# Values estimated by a neural network for possibly hypothetical materials (not calculations)

Calculations on Na8As2Te [Im-3] with ML-r2SCAN meta-GGA yield a high-frequency relative permittivity of 5.90.
Calculations on AgCuGaF6 [C2/c] with ML-r2SCAN+U and HSE06 yield a high-frequency relative permittivity of 2.31.
Calculations on TaSbIClO4 [Cmcm] with ML-r2SCANh yield a high-frequency relative permittivity of 4.75.
Calculations on RbFrPbO3 [P21/m] with ML-r2SCAN meta-GGA yield a r2SCAN electronic dielectric constant of 3.60.
With ML-r2SCANh, we obtain for BaBeO2 [Pnma] a high-frequency relative permittivity of 3.18.
Calculations on Y5MgInC2S6 [Pm] with ML-r2SCAN meta-GGA yield a r2SCAN electronic dielectric constant of 7.58.
Calculations on FrGa(SO4)2 [C2/m] with ML-r2SCAN meta-GGA yield a high-frequency relative permittivity of 2.52.
With ML-PBE0, we obtain for Mg4HfTe3Ge4O20 [P-1] a high-frequency relative permittivity of 3.53.
With ML-r2SCAN meta-GGA, we obtain for ScSbO3 [R3m] a high-frequency relative permittivity of 4.31.
With ML-r2SCAN meta-GGA, we obtain for CsLi2GeCl2F13 [C2/m] a high-frequency relative permittivity of 2.14.
Calculations on Na3Se2S [P-62m] with ML-r2SCAN and r2SCAN+rVV10 yield a high-frequency relative permittivity of 4.26.
Calculations on Sr4GeTe2 [C2] with ML-HSE06 hybrid DFT yield a high-frequency relative permittivity of 8.2.
Calculations on BeB2O4 [P21/c] with ML-HSE06 hybrid DFT yield a high-frequency relative permittivity of 2.87.
Calculations on Sc3Si3PO13 [R-3] with ML-r2SCAN meta-GGA yield a high-frequency relative permittivity of 3.42.
With ML-r2SCAN meta-GGA, we obtain for Mg2Be3Cd3Se8 [P-1] a r2SCAN electronic dielectric constant of 5.56.
With ML-HSE06 hybrid DFT, we obtain for NaSiS2 [P2/m] a high-frequency relative permittivity of 4.18.
With ML-r2SCAN+rVV10 and HSE06, we obtain for ZnMnGa4Se8 [P-4] a high-frequency relative permittivity of 6.44.
Calculations on AgIn5Se8 [P-31m] with ML-r2SCAN meta-GGA yield a r2SCAN electronic dielectric constant of 9.1.
With ML-HSE06 hybrid DFT, we obtain for Hf7Mg8SnO24 [Cc] a high-frequency relative permittivity of 3.59.
With ML-r2SCAN and r2SCAN+rVV10, we obtain for BiIn3S6 [P21/m] a high-frequency relative permittivity of 8.4.
With ML-r2SCAN meta-GGA, we obtain for Ag2CuAsS4 [I-42m] a high-frequency relative permittivity of 10.3.
With ML-HSE06 hybrid DFT, we obtain for Cs2KBiF6 [Fm-3m] a high-frequency relative permittivity of 2.22.
With ML-HSE06 hybrid DFT, we obtain for Na2Sr6Nb2O9(PO4)2 [P-3m1] a high-frequency relative permittivity of 3.10.
With ML-HSE06 hybrid DFT, we obtain for PbIn2S4 [Cmcm] a high-frequency relative permittivity of 8.7.